Crystal & Method & Remark & Electron barrier [eV] \\
\hline
Cr on β-Ga$_2$O$_3$ (-201) & ML-r²SCAN with HSE06 band edges & this method failed a lab check & 0.0 \\
TiRh$_3$ on c-BN (001) & ML-r²SCAN with HSE06 band edges & this method failed a lab check & 3.6 \\